formula  space group  functional  cohesive energy with spin-orbit coupling [eV/atom]
Cu6Si3Te4Au3Se8  R3  ML-DFT-r2SCAN  3.3
sodium calcium rhenium oxide (NaCa2ReO6)  No. 225  ML-DFT-r2SCAN  5.5
calcium tin arsenide (Ca3Sn4As4)  No. 47  ML-DFT-r2SCAN  3.4
calcium hafnium germanide (CaHfGe4)  No. 47  ML-DFT-r2SCAN  4.3
K2NaGa3I6Br3  No. 11  ML-r2SCAN+rVV10  2.6
Sc-Rh-Ir compound ScRhIr6  No. 225  ML-DFT-r2SCAN  6.4
Ba-Zn-In-Sn compound Ba2Zn4In3Sn  No. 115  ML-DFT-r2SCAN  2.4
Sr-Pt-Bi compound Sr2Pt3Bi2  No. 12  ML-r2SCAN+rVV10  4.1
gold scandium bromide (AuScBr3)  No. 148  ML-r2SCAN+rVV10  3.7
Sr2Cu3Ni7Bi4Ir4  C2/m  ML-r2SCAN+rVV10  4.3
Cs3K3Te2S4  No. 2  ML-r2SCAN+rVV10  2.9
Ba3HgOs2O9  C2/m  ML-DFT-r2SCAN  5.1
Zr-Sn compound Zr5Sn  No. 65  ML-DFT-r2SCAN  5.4
Mg-Hf-Os-Ga compound MgHfOsGa  No. 216  ML-DFT-r2SCAN  4.8
Ca-Ag-Al compound CaAgAl  No. 62  ML-DFT-r2SCAN  3.2
sodium lead thallium bromide (NaPbTlBr6)  No. 163  ML-r2SCAN+rVV10  2.4
Ba4Au  I4/mmm  ML-DFT-r2SCAN  2.7
tantalum iron cobalt silicide (Ta4FeCo3Si8)  No. 71  ML-DFT-r2SCAN  5.9
Cu-Pd-Ir compound Cu4Pd4Ir  No. 139  ML-DFT-r2SCAN  4.3
Ho3Cr6Co3SnS6  No. 62  ML-DFT-r2SCAN  4.5
MgMnH9  P63/mmc  ML-DFT-r2SCAN  2.4
SiAu5  R-3  ML-DFT-r2SCAN  3.7
strontium niobium tungsten oxide (SrNbWO6)  No. 99  ML-DFT-r2SCAN  6.5
Sc4GaBa2Sb  P-6m2  ML-DFT-r2SCAN  3.6